Ba2InAuICl3 (P-4m2) | ML-r²SCAN + SOC | spin splitting of the conduction band: 7.4 meV